Predictions of a model fitted to DFT for materials that may not exist (not calculations):

Within ML-r2SCAN, CaCs2MgF6 (space group P2_1/c, #14) is found to have a hole effective mass m_h* of 13.2 m_0.
Be4HfN4 (space group C2, #5) was studied in ML-r2SCAN, where its hole effective mass m_h* equals 1.21 m_0.
Within ML-r2SCAN, Ca2BiTaO6 (space group R3, #146) is found to have a hole effective mass m_h* of 2.32 m_0.
Within ML-r²SCAN+rVV10, CaB2O(OZn)6·2H2O (space group P-1, #2) is found to have a hole effective mass m_h* of 4.7 m_0.
Ba2ErSbO6 (space group Fm-3m, #225) was studied in ML-r2SCAN, where its hole effective mass m_h* equals 2.23 m_0.
Within ML-r2SCAN, AgTaF6 (space group Cmm2) is found to have a hole effective mass m_h* of 8.6 m_0.
Na3PuO4(OH)2 (space group Fdd2) was studied in ML-r²SCAN+U, where its hole effective mass m_h* equals 15.3 m_0.
MnS2 (space group P2_1/c, #14) was studied in ML-r2SCAN, where its hole effective mass m_h* equals 1.47 m_0.
Within ML-r²SCAN+rVV10, LiBaYCl6 (space group Cc, #9) is found to have a hole effective mass m_h* of 6.9 m_0.
InO(OH) (space group Pmn2_1, #31) was studied in ML-r²SCAN+rVV10, where its hole effective mass m_h* equals 2.59 m_0.
Fr2AgSbBr6 (space group Fm-3m, #225) was studied in ML-r²SCAN+rVV10, where its hole effective mass m_h* equals 0.36 m_0.
Within ML-r²SCAN+rVV10, AgMn2F12 (space group P-1, #2) is found to have a hole effective mass m_h* of 15.6 m_0.
RbIBr4 (space group C2/c, #15) was studied in ML-r²SCAN+rVV10, where its hole effective mass m_h* equals 4.6 m_0.
Within ML-r2SCAN, BaCaInNbO6 (space group F-43m) is found to have a hole effective mass m_h* of 2.03 m_0.
LiTl2InCl4 (space group P2/m, #10) was studied in ML-r²SCAN+rVV10, where its hole effective mass m_h* equals 0.43 m_0.
Within ML-r²SCAN+rVV10, without spin-orbit coupling, averaged at 300 K, over all directions, SrInAlSe4 (space group P4/nbm) is found to have an average hole effective mass of 0.97 m_0.
P12Tl12N4Te7 (space group P2_1, #4) was studied in ML-r²SCAN+rVV10, where its hole effective mass m_h* equals 0.91 m_0.
ordered Na1.5Li0.5TiO3 (space group C2/m, #12) was studied in ML-r2SCAN, where its hole effective mass m_h* equals 2.42 m_0.
LiAsP2O7 (space group C2, #5) was studied in ML-r2SCAN, where its hole effective mass m_h* equals 3.07 m_0.
Within ML-r2SCAN, KPaN2 (space group R-3m, #166) is found to have a hole effective mass m_h* of 1.26 m_0.
La3CoNi2F16 (space group I4/m) was studied in ML-r²SCAN+U, where its hole effective mass m_h* equals 16.6 m_0.
RbGaGe4Se10 (space group I-4, #82) was studied in ML-r²SCAN+rVV10, where its hole effective mass m_h* equals 3.5 m_0.
H18C16NO2F (space group R3, #146) was studied in ML-r²SCAN+rVV10, where its hole effective mass m_h* equals 13.9 m_0.
Within ML-r²SCAN+rVV10, CeCaI6 (space group P63/mmc) is found to have a hole effective mass m_h* of 1.40 m_0.
Nd5Si2O8(SeO3)3F (space group P-42m, #111) was studied in ML-r2SCAN, where its hole effective mass m_h* equals 7.5 m_0.
Within ML-r2SCAN, Sr2GaTaO6 (space group Fm-3m, #225) is found to have a hole effective mass m_h* of 1.73 m_0.
Within ML-r2SCAN, CaPbO3 (space group Pnma) is found to have a hole effective mass m_h* of 1.76 m_0.
(NH4)2TeBr6 (space group P-1, #2) was studied in ML-r2SCAN, where its hole effective mass m_h* equals 2.71 m_0.
Within ML-r2SCAN, SrScO3 (space group C2/c, #15) is found to have a hole effective mass m_h* of 3.11 m_0.
Within ML-r²SCAN+rVV10, KCoCeS3 (space group Cmcm, #63) is found to have a hole effective mass m_h* of 7.4 m_0.
CeCdPa2O8 (space group I-4m2, #119) was studied in ML-r2SCAN, where its hole effective mass m_h* equals 1.60 m_0.
MgAs2O6 (space group P-31m, #162) was studied in ML-r²SCAN, averaged at 300 K, over all directions, where its average hole effective mass equals 4.0 m_0.